{"formula": "a-As34S50Si16", "xc": "ML-r²SCAN+D3", "remark": "a learned potential made the glass", "ΔE_f [eV per atom]": -0.29}
{"formula": "a-As21Ge9Sb29Se41", "xc": "ML-r²SCAN+D3", "remark": "a learned potential made the glass", "ΔE_f [eV per atom]": -0.07}
{"formula": "amorphous Sc91Y9 oxynitride with 36% N", "xc": "ML-r2SCAN", "remark": "a learned potential made the glass", "ΔE_f [eV per atom]": -2.67}
{"formula": "a-Ga7S19Sb16Te58", "xc": "ML-r²SCAN+D3", "remark": "a learned potential made the glass", "ΔE_f [eV per atom]": -0.09}
{"formula": "a-S74Sb11Si15", "xc": "ML-r²SCAN+D3", "remark": "a learned potential made the glass", "ΔE_f [eV per atom]": -0.30}
{"formula": "a-MgO-SiO2 (45 mol% SiO2, balance MgO)", "xc": "ML-r2SCAN", "remark": "a learned potential made the glass", "ΔE_f [eV per atom]": -2.93}
{"formula": "a-Ta0.47Si0.46Ti0.07OxNy (N/(N+O) = 0.1)", "xc": "ML-r2SCAN", "remark": "a learned potential made the glass", "ΔE_f [eV per atom]": -2.72}
{"formula": "a-Si0.79Ta0.21O2.105", "xc": "ML-r2SCAN", "remark": "a learned potential made the glass", "ΔE_f [eV per atom]": -2.93}
{"formula": "amorphous Si86Sr11Al3 oxide", "xc": "ML-r2SCAN", "remark": "a learned potential made the glass", "ΔE_f [eV per atom]": -2.97}
{"formula": "amorphous Si66Al23La11 oxynitride with 35% N", "xc": "ML-r2SCAN", "remark": "a learned potential made the glass", "ΔE_f [eV per atom]": -2.34}
{"formula": "a-Si0.75Y0.22Mg0.03OxNy (N/(N+O) = 0.08)", "xc": "ML-r2SCAN", "remark": "a learned potential made the glass", "ΔE_f [eV per atom]": -2.92}
{"formula": "amorphous La66Si34 oxynitride with 36% N", "xc": "ML-r2SCAN", "remark": "a learned potential made the glass", "ΔE_f [eV per atom]": -2.67}